intermetallic Zr2NbPt in #40 by ML-DFT (r2SCAN) => formation energy per atom -0.6 eV atom⁻¹
I4/mmm HfH2(112) on Ia-3 In2O3(100) by ML-r²SCAN+rVV10 (remark: this method failed a lab check) => work of separation 3.0 J m⁻²